Neural-network predictions for materials that may not exist (not simulated directly)

Calculations on Tc6Co3GaY8O29 in No. 2 with ML-DFT (r2SCAN) yield a hole mass of 6 m_e. With ML-r²SCAN+rVV10, we obtain for Ag2GeBr4Cl2 in No. 162 a hole mass of 1.7 m_e. With ML-DFT (r2SCAN), we obtain for VAg3Se4 in No. 31 a hole mass of 0.9 m_e. With ML-r²SCAN+rVV10, we obtain for Ra2CaCo2Sb2Au2F14 in No. 2 a hole mass of 4 m_e. Calculations on Al3Si2Ge4C6N3 in No. 156 with ML-r²SCAN+rVV10 yield a hole mass of 0.9 m_e. With ML-r²SCAN+rVV10, we obtain for Ru2SrTe5 in No. 29 a hole mass of 1.2 m_e. With ML-DFT (r2SCAN), we obtain for TlGaO2 in R-3m a hole mass of 0.5 m_e. With ML-r²SCAN+rVV10, we obtain for hafnium carbonate in No. 147 a hole mass of 4 m_e. With ML-DFT (r2SCAN), we obtain for Sn2HfCa3N6 in No. 164 a hole mass of 0.9 m_e. Calculations on GaCd2KO4 in No. 121 with ML-hybrid DFT (HSE06) yield a hole mass of 1.7 m_e. With ML-r²SCAN+rVV10, we obtain for BiYCl6 in No. 5 a hole mass of 2.9 m_e. Calculations on LiCd2SbO6 in No. 166 with ML-DFT (r2SCAN) yield a hole mass of 4 m_e.